Estimated by a model fitted to DFT

1. P4/mmm FePd(101)/P3̄m1 Ti₂O(0001) stack: ML-estimated r2SCAN+rVV10 work of separation (WoS) 4.52 J m-2
2. Pm3̄m TmMg(100)/Pnma SrGd₂O₄(001) stack: ML-estimated r2SCAN+rVV10 (remark: this method failed a lab check: work of separation) work of separation (WoS) 1.81 J m-2